We used a machine-learned model to estimate what the named method would give for every value below; these are not calculations or measurements. Some random noise has been added.

Evaluating the minimum segregation energy (interface minus semiconductor interior, at the most favourable site) for N on the Si sublattice at the plane of contact between Mo3Ga and Si (110) (remark: an idealized interface) with ML-r2SCAN gives about -2.3 eV.
The entry for one C atom in an interstitial position held at a vacancy with three Al on neighbouring lattice sites in Si records the ML-HSE06 capture energy (drop in energy on adding one neutral interstitial to the neutral cluster) as 5.3 eV.
ML-r2SCAN | the Au (001)/VB (111) junction incorporating S at 1.9 atoms per nm² (remark: not checked against measurements) | impurity-modified work of separation | 1.65 J/m²
At the ML-r2SCAN+rVV10 level, the relaxed separation work (lower of the values for leaving the impurity on the film or on the substrate) for the Nb (110)/GaN (10-10) junction incorporating B at a dose of 2.3e14 cm^-2 (remark: this method failed its lab check) is 3.35 J/m².
In this work, the film-substrate work of separation (including relaxation, with the impurity remaining on the surface where it is more stable) for Ta-ended tungsten carbide-structured TaN (10-11) coated with Co (0001), with C at 1/3 monolayer coverage at the boundary (remark: this method has passed no lab check, and failed one on pairs that react) at the ML-r2SCAN+rVV10 level is 4.5 J/m².
Modelling diamond-cubic germanium containing Cr at an interstitial site attached to a monovacancy with four P substituted in its first shell (remark: all defects neutral) with ML-HSE06, one finds that the interstitial trapping energy is 3.4 eV.
The cluster binding energy (isolated neutral vacancy and dopants minus the neutral cluster) for a complex of one vacancy and three Se and one Al on adjoining lattice sites in diamond-cubic germanium, according to ML-HSE06, is about 6.9 eV.
